| crystal | symmetry | method | gap slope with pressure [meV/GPa] |
|---|---|---|---|
| orthorhombic O8RhSr4Ta | Cmmm, #65 | ML-r²SCAN | 24 |
| SnMoO4 | I41/amd | ML-r2SCAN+U | -47 |
| monoclinic Cd3STe2 | Cc, #9 | ML-r2SCAN+rVV10 | 52 |
| cubic CsCuF3 | Pm-3m, #221 | ML-r2SCAN+U | -47 |
| orthorhombic Pd3Rb2S4 | Fddd, #70 | ML-r²SCAN | -9 |
| Al5P3Se3 | Pmm2 | ML-r2SCAN+rVV10 | -45 |
| orthorhombic BCa2ClO3 | Pnma, #62 | ML-r²SCAN | 58 |
| rhombohedral F6OsV | R-3, #148 | ML-r2SCAN+U | -6 |
| orthorhombic O12P4V | Pbcn, #60 | ML-r2SCAN+U | -5 |
| monoclinic As3ORuSb2Se6 | P21, #4 | ML-r²SCAN | -62 |
| NaCu2AcF8 | I422 | ML-r²SCAN | -9 |
| orthorhombic yttrium metaborate (YB3O6) | Pca21, #29 | ML-r²SCAN | 28 |
| monoclinic Li4O6SbTl | C2, #5 | ML-r²SCAN | 31 |
| tetragonal AuCoGa2Se4 | I-4, #82 | ML-r2SCAN+rVV10 | 30 |
| orthorhombic KLaSbSi | P212121, #19 | ML-r2SCAN+rVV10 | -3 |